ML estimates for possibly hypothetical materials:

a-Ge18Si11S71 (at.%) was studied in ML-r²SCAN+D3 (remark: a learned potential made the glass), where its estimated Eg excluding tail states equals 2.5 eV.
amorphous S41Se59 was studied in ML-r²SCAN+D3 (remark: a learned potential made the glass), where its estimated Eg excluding tail states equals 1.9 eV.
Within ML-HSE06, a-Al9Ge10As20Se61 (at.%) (remark: a learned potential made the glass) is found to have an estimated Eg excluding tail states of 2.3 eV.
amorphous Sb24Ga10Te66 was studied in ML-HSE06 (remark: a learned potential made the glass), where its estimated Eg excluding tail states equals 1.3 eV.
Within ML-r2SCAN, a-Ta2O5–La2O3–Al2O3–SiO2 (35.8 mol% Ta2O5, 30.2 mol% La2O3, 22.6 mol% Al2O3, 11.3 mol% SiO2) (remark: a learned potential made the glass) is found to have an estimated band gap (tail states included) of 4.1 eV.
a-Sb36Se64 (at.%) was studied in ML-r²SCAN+D3 (remark: a learned potential made the glass), where its estimated Eg excluding tail states equals 1.2 eV.
Within ML-HSE06, a-SiO2–Y2O3–Al2O3 (73.4 mol% SiO2, 15.8 mol% Y2O3, 10.8 mol% Al2O3) (remark: a learned potential made the glass) is found to have an estimated band gap (tail states included) of 5.8 eV.
a-SiO2–Sc2O3–La2O3 (88.9 mol% SiO2, 8.9 mol% Sc2O3, 2.2 mol% La2O3) was studied in ML-HSE06 (remark: a learned potential made the glass), where its estimated band gap (tail states included) equals 5.8 eV.
Within ML-HSE06, a-Si0.83Sc0.17O1.51N0.27 (remark: a learned potential made the glass) is found to have an estimated band gap (tail states included) of 4.7 eV.
a-SiO2–Sc2O3–Al2O3–MgO (79.1 mol% SiO2, 7.9 mol% Sc2O3, 5.1 mol% Al2O3, 7.9 mol% MgO) was studied in ML-r2SCAN (remark: a learned potential made the glass), where its estimated band gap (tail states included) equals 4.4 eV.
Within ML-r²SCAN+D3, a-Ge6Sb23Te71 (at.%) (remark: a learned potential made the glass) is found to have an estimated Eg excluding tail states of 0.9 eV.
amorphous Mg49Si26Al20Ti5 oxide was studied in ML-r2SCAN (remark: a learned potential made the glass), where its estimated band gap (tail states included) equals 3.7 eV.
Within ML-HSE06, a-Al2O3–SiO2–SrO (37.9 mol% Al2O3, 38.6 mol% SiO2, 23.4 mol% SrO) (remark: a learned potential made the glass) is found to have an estimated band gap (tail states included) of 5.3 eV.
a-GeO2–Ta2O5 (96.4 mol% GeO2, 3.6 mol% Ta2O5) was studied in ML-HSE06 (remark: a learned potential made the glass), where its estimated band gap (tail states included) equals 4.9 eV.
Within ML-r²SCAN+D3, a-Ge27As24S49 (at.%) (remark: a learned potential made the glass) is found to have an estimated Eg excluding tail states of 1.8 eV.
Within ML-HSE06, a-Si0.77Sc0.23O1.42N0.31 (remark: a learned potential made the glass) is found to have an estimated band gap (tail states included) of 4.6 eV.